Estimates, from a fitted model

Table. ML-estimated Debye temperature θ_D [kelvin].
ZrCoRhIn | 320
Pr2YIn2B4Pt12 | 260
K2Ni3B10O19 | 620
Hf2.1Ni2Sn0.9 | 320
FeCo2P3 | 600
ScNi0.94Ir0.06C2 | 630
ZrC2 | 640
HoPIr | 260
La2Ni2AgSn2 | 240
Tm2CoC4 | 440
Li3CdCuAs4F19 | 280
Nb0.18Ti0.82Se2 | 230
B6Nb5 | 770
Pd0.55Rh0.45 | 380
Os0.88Ni0.12 (P63/mmc) | 450
Fe4Ir2O (Fd-3m) | 310
Ni0.34Co0.51V2Se4 | 270
LaMg2Ni2H11 | 500
LuPSe | 290
HoCo7Au3 | 280
TaMo2 | 360
NaNb4Cu3O12 | 480
BaMn2Al9 | 420
Ta0.98Zr0.02 | 260